Estimated by a model fitted to DFT

ML-estimated HSE predicts that the O self-interstitial complexed with Na replacing In in InGaZnO4 in P2/m (an ordered alloy) has a pairing energy for Na_{In}¹⁻ + O_{i}¹⁺ → (Na_{In}-O_{i})⁰ (positive means attraction) of 1.57 eV.